BaAlNbO5 in C2/c
functional: ML-r²SCAN
mh* along c: 1.1 m_e

Cs4Nb7PbSeCl23 in P21/m
functional: ML-r²SCAN+rVV10
mh* along c: 6 m_e

HoO12Rh4Y3 in Pnma
functional: ML-r²SCAN
mh* along c: 3 m_e

Br2Cl4PoRb2 in I4/m
functional: ML-r²SCAN+rVV10
mh* along c: 0.9 m_e

GdO4ReSr2 in P-3m1
functional: ML-r²SCAN
mh* along c: 5 m_e

Hg3O6RhYb in R-3c
functional: ML-r²SCAN
mh* along c: 4 m_e

AsCs8S17Zn9 in Cc
functional: ML-r²SCAN+rVV10
mh* along c: 6 m_e

Sr4P2Se in P-6m2
functional: ML-r²SCAN
mh* along c: 0.5 m_e

CdMg2S2Se in Cmc21
functional: ML-r²SCAN
mh* along c: 2.3 m_e

BaCdF4 in Cmc21
functional: ML-r²SCAN
mh* along c: 6 m_e

CoIn2Se4 in P-42m
functional: ML-r²SCAN
mh* along c: 2.6 m_e

CaGd2O6Pb in R3
functional: ML-r²SCAN
mh* along c: 6 m_e

La4O9Sr3 in R3
functional: ML-r²SCAN
mh* along c: 4 m_e

N7P4Tl in Pmn21
functional: ML-r²SCAN
mh* along c: 2.2 m_e

AgF6HgTl in P-31c
functional: ML-r²SCAN
mh* along c: 6 m_e

ClFrO4 in Pnma
functional: ML-r²SCAN
mh* along c: 16 m_e